Machine-learning estimates for possibly hypothetical materials (not first-principles results).

Crystal  Space group  System  Functional  Energy of formation [eV]
cubic Ti3Ni3O  #227  neutral oxygen-site vacancy, oxygen chemical potential at its upper limit  ML-r²SCAN  5.7
orthorhombic Ge4Se  #71  neutral selenium-site vacancy, selenium chemical potential at its upper limit  ML-r²SCAN  2.4